Rough figures, taken from calculations and perturbed at random.

For the SiH/WSi2N4 vdW heterojunction (remark: this method failed a lab check: barrier for holes), the valence band offset (WSi2N4 relative to SiH) expected from approximate r²SCAN+rVV10 with HSE06 band edges is about -0.09 eV.
The approximate r²SCAN data give the strongest segregation energy for the Cd impurity in Au at T = 850 K as about -0.12 eV.
The entry for the Mg_{Ti}-V_{O} complex in rutile (titanium dioxide) (remark: sensitive to the host's soft mode) records the approximate r²SCAN lowest calculated energy vs. the NN pair (charge 0, separation 4.52 Å) as 0.2 eV.
The (+2/+1) CTL above the VBM obtained with approximate r²SCAN for the O_{i}-O_{i} complex in cubic yttrium oxide is about 0.20 eV.
The approximate r²SCAN+rVV10 with HSE06 band edges number for the conduction band offset (HfNCl relative to ZrNI) of the HfNCl/ZrNI vdW heterojunction is about 0.27 eV.
For the (+1/0) CTL above the VBM of Ca on La's site in rhombohedral LaAlO3 (R-3c), approximate PBE0 yields 0.3 eV.
With approximate r²SCAN, the (0/-1) CTL above the VBM for the Al_{Y}-V_{O} complex in cubic yttrium oxide is 4.4 eV.
For the lowest calculated energy vs. the NN pair (charge 0, separation 3.99 Å) for the B_{Si}-F_{O} complex in hafnon (hafnium silicate), the approximate r²SCAN value is 1.46 eV.
Note on a S_{O} center in bixbyite indium oxide (remark: the host may rearrange around S_O(+4); S_O(+4) may not be converged): metastable (+4/+3) CTL above the VBM with approximate r²SCAN is 0.32 eV.
Applied to a Σ5(310) grain boundary in Mo with P for its tight atom, approximate r²SCAN (Ansatz, on a learned potential's structure, grain ang: 15, mesh ang: 32, relaxed ang: 10) gives the GB segregation energy E_seg per defect as about -2.75 eV.
Evaluating the conduction band offset (Al0.375Ga0.625Sb relative to In0.0625Al0.625Ga0.3125Sb) for the In0.0625Al0.625Ga0.3125Sb/AlGaSb (37.5% Al) heterojunction, (001) orientation, at the in-plane lattice constant of InAs with approximate HSE06 + spin-orbit coupling gives about -0.06 eV.
The approximate r²SCAN+rVV10 with HSE06 band edges number for the conduction band offset (HfS2 relative to Mo0.75W0.25Se2) of the HfS2/Mo0.75W0.25Se2 vdW heterojunction is -1.25 eV.
When Ir on AlGaN2(000-1) (remark: this method failed its lab check) is treated with approximate r²SCAN with HSE06 band edges, the n-type Schottky barrier height is 1.89 eV.
